Source of all values: a machine-learned model estimating the named method's output, not calculations or measurements. Some random noise has been added.

In ML-estimated HSE06, the interstitial trapping energy (energy before capture minus energy after, neutral charge states throughout) associated with interstitial Ti attached to a dopant-vacancy complex of composition Sb4V in Ge (Fd-3m) is about 1.4 eV.
Note on Zn(0001) bonded to TiO2(110) (rutile structure) with 2.6e14 atoms/cm² of Cr in between (remark: this method failed a lab check: a work of adhesion's change between two substrates): relaxed work of separation (cost per unit area of detaching the film, with the impurity on the more favourable face) with ML-estimated r2SCAN+rVV10 is 1.20 J/m2.
Entry for the nearest-neighbour configuration of Al on the Cu sublattice and Si substituting for O in Cu2O: ML-estimated HSE06 neutral binding energy (referenced to the two isolated neutral defects, positive if pairing is favoured) = about 1.0 eV.
The value we adopt for the ML-estimated HSE06 pair binding energy (neutral charge states, negative if unbound) of a single Sb atom replacing Ge and a single Be atom replacing Ge on neighbouring sites in Ge (Fd-3m) is about 1.7 eV.
The defect-pair binding energy (all species neutral, positive for attraction) that ML-estimated HSE06 assigns to an interstitial Cr atom as a nearest neighbour of substitutional Co on the Si site in SiGe is 1.97 eV.
For one Sb atom in place of a host Mo atom as a nearest neighbour of one Pd atom adsorbed on the sheet in monolayer MoTe2 (remark: all defects neutral), the ML-estimated HSE06 defect-defect binding energy is about 2.7 eV.
[ML-estimated r2SCAN+rVV10] The relaxed film-substrate work of separation for the Cu(111)/LiF(110) (rock salt structure) junction incorporating O at 1/3 monolayer coverage (remark: this method failed a lab check: a work of adhesion's change between two substrates) is 0.6 J/m².
The entry for monoclinic HfO2 containing the Mo_Hf substitutional defect and an interstitial Na atom as nearest neighbours records the ML-estimated HSE06 complex binding energy (sum of the two neutral formation energies minus that of the neutral pair) as about 4.31 eV.
For a system consisting of the first-neighbour pair formed by a single Mn atom replacing Hf and an extra Li atom between lattice sites in monoclinic HfO2, the ML-estimated HSE06 binding energy (separated minus paired, all defects neutral) is 4.9 eV.
For the pair dissociation energy (energy needed to split the neutral pair into isolated neutral defects) for a substitutional Ca atom and substitutional Re on the Ge site on neighbouring sites in Ge (Fd-3m), the ML-estimated HSE06 value is 1.37 eV.
Applied to the C_Si substitutional defect at the interface of NbIr on Si(001) (remark: an idealized interface), ML-estimated r2SCAN gives the segregation energy (best interface site versus semiconductor bulk, negative values favour pile-up) as about -1.65 eV.
